Machine-learning estimates, not calculations

Formula  Case  Theory  Pair binding energy (Nb_Hf(-1) + W_Hf(-1) → Nb_Hf–W_Hf(-2)) [eV]
monoclinic HfO2  Nb on Hf's site next to W on Hf's site  surrogate HSE06  -0.12